compound, space group, functional, spin-splitting coefficient αVB [eV Å]
LaGdCu₂O₄, "P3̄m1, No. 164", ML-r2SCAN with spin–orbit coupling, 0.0000